Rough figures, taken from calculations and perturbed at random

Formula & Space group & Case & Theory & Remark & Result \\
\hline
bulk 2H-tungsten disulfide & - & interstitial P diffusion, q = -1 & approximate r2SCAN & - & migration barrier within the (0 0 1) plane 2.88 eV \\
θ-alumina & - & interstitial Ag diffusion, q = +1 & approximate HSE06 & The lowest form's or the saddle's largest moves, in the smaller cell and then in HSE06, add up to over 0.8 Å, so HSE06's value is less sure & migration barrier along [0 1 0] 0.21 eV \\
hexagonal lanthanum oxide & - & interstitial Cu diffusion, q = +2, unpaired electrons: 1 & approximate r2SCAN & The lowest form's or the saddle's largest moves, in the smaller cell and then in HSE06, add up to over 0.8 Å, so HSE06's value is less sure & migration barrier within the (0 0 1) plane 0.4 eV \\
diamond-cubic silicon & - & migration of the Bi$_{Si}$–V$_{Si}$ pair, q = -1, unpaired electrons: 2 & approximate HSE06 & If the spin changes on the way, to 0 unpaired electrons, the barrier in r2SCAN could be as low as 1.65 eV; If the spin changes on the way, to 0 unpaired electrons, the barrier in HSE06 could be as low as 1.52 eV & 3D migration energy barrier E$_m$ 2.21 eV \\
WC-type tantalum nitride & - & migration of the Co$_{Ta}$–V$_{Ta}$ pair & approximate r2SCAN & - & migration barrier within the (0 0 1) plane 2.72 eV \\
orthorhombic disilicon dinitride oxide & - & interstitial Zn diffusion, q = 0 & approximate r2SCAN & - & migration barrier along [0 0 1] 0.42 eV \\
zinc blende boron arsenide & - & interstitial Ni diffusion, q = 0 & approximate HSE06 & - & 3D migration energy barrier E$_m$ 1.09 eV \\
zinc blende ZnTe & - & interstitial B diffusion, q = -1 & approximate r2SCAN & - & 3D migration energy barrier E$_m$ 1.26 eV \\
ordered zinc blende In$_{0.5}$Ga$_{0.5}$As & - & interstitial Be diffusion, q = +2 & approximate r2SCAN & - & migration barrier within the (0 0 1) plane 1.05 eV \\
fcc rhodium & - & interstitial He diffusion & approximate r2SCAN & - & 3D migration energy barrier E$_m$ 0.05 eV \\
Ge & Fd-3m & W migration by the interstitial mechanism, diamond-cubic, charge 0 & approximate HSE06 & At the highest saddle the closed shell isn't the lowest electronic state; If the spin changes on the way, to 2 unpaired electrons, the barrier in r2SCAN in the smaller cell could be as low as 0.76 eV; If the spin changes on the way, to 4 unpaired electrons, the barrier in r2SCAN in the smaller cell could be as low as 0.84 eV & 3D migration energy barrier E$_m$ 1.39 eV \\
zinc blende ZnS & - & interstitial Hf diffusion, q = +4 & approximate HSE06 & In r2SCAN a form with the displaced host atom further from the guest, or the host further rearranged, lies up to 0.3 eV below the lowest compact form & 3D migration energy barrier E$_m$ 0.88 eV \\
hexagonal boron nitride & - & interstitial Pt diffusion, q = 0 & approximate r2SCAN & - & migration barrier within the (0 0 1) plane 0 eV \\
bulk 2H-tungsten diselenide & - & interstitial Cr diffusion, q = +1, unpaired electrons: 5 & approximate HSE06 & - & migration barrier within the (0 0 1) plane 0.98 eV \\
monoclinic hafnium oxide & - & migration of the Ti$_{Hf}$–V$_{Hf}$ pair, q = -4 & approximate HSE06 & - & migration barrier along [0 0 1] 2.3 eV \\
SnO & P4/nmm & N migration by the interstitial mechanism, tetragonal, charge -1 & approximate r2SCAN & In r2SCAN a form with the displaced host atom further from the guest, or the host further rearranged, lies up to 0.5 eV below the lowest compact form & migration barrier within the (0 0 1) plane 1.68 eV \\
rhombohedral yttrium oxyfluoride & - & interstitial Mo diffusion, q = +2 & approximate r2SCAN & In r2SCAN the search met a form with two or more host atoms on other elements' sites, 3.9 eV under the path's top; The program warned of excitonic_instability at the lowest form or on the highest hop, so an electronic state may not be the lowest & migration barrier within the (0 0 1) plane 5.14 eV \\
bulk 2H-molybdenum disulfide & - & interstitial He diffusion, q = 0 & approximate r2SCAN & - & migration barrier within the (0 0 1) plane 0.59 eV \\
rock salt magnesium oxide & - & migration of the S$_{O}$–V$_{O}$ pair, q = 0 & approximate r2SCAN & - & 3D migration energy barrier E$_m$ 4.99 eV \\
tetragonal strontium titanate & - & interstitial H diffusion, q = +1 & approximate HSE06 & - & 3D migration energy barrier E$_m$ 0.21 eV \\
bcc molybdenum & - & interstitial O diffusion & approximate r2SCAN & - & 3D migration energy barrier E$_m$ 0.07 eV \\
3C-silicon carbide & - & interstitial Pt diffusion, q = 0 & approximate HSE06 & - & 3D migration energy barrier E$_m$ 2.62 eV \\
rock salt titanium nitride & - & migration of the Ag$_{Ti}$–V$_{Ti}$ pair & approximate r2SCAN & - & 3D migration energy barrier E$_m$ 3.8 eV \\
fcc platinum & - & migration of the Pd$_{Pt}$–V$_{Pt}$ pair & approximate r2SCAN & - & 3D migration energy barrier E$_m$ 1.48 eV \\